- Mg2RhCu3(11-20) in R-3m: ML-r2SCAN meta-GGA WF 4.09 eV
- filled skutterudite ThOs4As12: ML-r2SCAN meta-GGA ε(0) 55.7
- Ac17Bi6InO36(11-1) in P1: ML-r2SCAN meta-GGA γ_surf 0.69 J/m2
- Pt8AuIn2 in C2/m: ML-r2SCAN meta-GGA plasma energy ħω_p 3.65 eV